AgYPr2CsBr11 (space group No. 2), (100) facet, from the bulk band edges
functional: ML-HSE06
remark: 4f levels left out
IP: 7.09 eV

ZnNi3O4 (space group No. 166), (01-15) facet, from the bulk band edges
functional: ML-r2SCAN
IP: 5.00 eV

NiSr2N2 (space group No. 139), (101) facet, from the bulk band edges
functional: ML-r2SCAN
IP: 2.16 eV

MnSr3O5 (space group No. 140), (312) facet, from the bulk band edges
functional: ML-HSE06
IP: 4.55 eV

RaTe (space group No. 225), (110) facet, from the bulk band edges
functional: ML-HSE06
IP: 4.74 eV

YTaO4 (space group C2/c), (20-1) surface, from the bulk band edges
functional: ML-HSE06
IP: 6.77 eV

MnLiPO4 (space group No. 63), (001) facet, from the bulk band edges
functional: ML-HSE06
IP: 6.22 eV

TiMg4N4 (space group No. 2), (1-11) facet, from the bulk band edges
functional: ML-r2SCAN
IP: 4.44 eV

LaTa3S6 (space group P63/mcm), (0001) surface, from the bulk band edges
functional: ML-r2SCAN
IP: 1.98 eV

OsTe4Br5 (space group No. 12), (510) facet, from the bulk band edges
functional: ML-r²SCAN+rVV10
IP: 5.83 eV

C2H2N4O12 (space group P21/c), (010) surface, from the bulk band edges
functional: ML-HSE06
IP: 9.32 eV

CaSF (space group No. 12), (11-2) facet, from the bulk band edges
functional: ML-r2SCAN
IP: 4.84 eV

Ca3(BS3)P (space group P63/mmc), (11-24) surface, from the bulk band edges
functional: ML-r2SCAN
IP: 4.24 eV

PbSe2 (space group No. 154), (10-10) facet, from the bulk band edges
functional: ML-r2SCAN
IP: 4.98 eV

MgRb4P2 (space group No. 166), (10-14) facet, from the bulk band edges
functional: ML-HSE06
IP: 2.42 eV

NbRuO5 (space group No. 5), (100) facet, from the bulk band edges
functional: ML-r2SCAN
IP: 6.93 eV

KLa5O7(OAu)2·Au2O (space group No. 14), (110) facet, from the bulk band edges
functional: ML-HSE06
IP: 4.73 eV

CaMnS2 (space group No. 115), (001) facet, from the bulk band edges
functional: ML-r²SCAN+rVV10
IP: 6.14 eV

ScPO3 (space group P-1), (10-1) surface, from the bulk band edges
functional: ML-r2SCAN
IP: 5.83 eV

Ca4InCo2Cu4S4O5 (space group I4/mmm), (105) surface, from the bulk band edges
functional: ML-HSE06
IP: 4.68 eV

Cr8TiMo7F48 (space group R-3), (10-10) surface, from the bulk band edges
functional: ML-r²SCAN+U
IP: 6.82 eV

In2Ba4O7 (space group No. 2), (012) facet, from the bulk band edges
functional: ML-HSE06
IP: 4.31 eV

Ga2Mg5Sb6 (space group No. 55), (010) facet, from the bulk band edges
functional: ML-r²SCAN+rVV10
IP: 4.25 eV

ScNbCo3As3O16 (space group P1), (001) surface, from the bulk band edges
functional: ML-HSE06
IP: 8.93 eV

SnZnSiO5 (space group No. 58), (010) facet, from the bulk band edges
functional: ML-HSE06
IP: 9.18 eV

V2Te9 (space group No. 15), (110) facet, from the bulk band edges
functional: ML-r²SCAN+rVV10
IP: 4.86 eV

BiGaLaSr2NaSe7 (space group No. 2), (011) facet, from the bulk band edges
functional: ML-HSE06
IP: 5.39 eV

Ba3BN3 (space group P212121), (001) surface, from the bulk band edges
functional: ML-r2SCAN
IP: 1.76 eV

FeAg2GeSe4 (space group No. 121), (101) facet, from the bulk band edges
functional: ML-HSE06
IP: 6.07 eV

SrWON2 (space group Pmc21), (110) surface, from the bulk band edges
functional: ML-r2SCAN
IP: 5.48 eV

BaNb2O11Br2 (space group No. 167), (10-14) facet, from the bulk band edges
functional: ML-HSE06
IP: 8.36 eV

La4V3AsO16 (space group C2221), (011) surface, from the bulk band edges
functional: ML-HSE06
IP: 8.05 eV